{"formula": "Ge(001) covered by Sc3RuC4", "xc": "ML-r²SCAN with HSE06 band edges", "remark": "this method failed a lab check", "n-type Schottky barrier height [eV]": 0.34}
{"formula": "1L TiS3 on a Nb2CS2 electrode", "xc": "ML-r²SCAN+rVV10 with HSE06 band edges", "remark": "this method failed a lab check", "n-type Schottky barrier height [eV]": 0.84}
{"formula": "Y3ZrN4 (131)", "sg": "Cmmm", "xc": "ML-r2SCAN", "surface energy σ [J/m2]": 1.25}
{"formula": "K3Bi3US8", "sg": "R-3m", "xc": "ML-r²SCAN+rVV10", "estimated band gap [eV]": 0.87}